Properties predicted by machine learning for real and hypothetical materials (not first-principles results):

ML-DFT-r2SCAN predicts that Cu8SnGeS4O4 (P1, triclinic) (remark: without LO-TO splitting) has a top zone-centre optical mode of 646 cm⁻¹.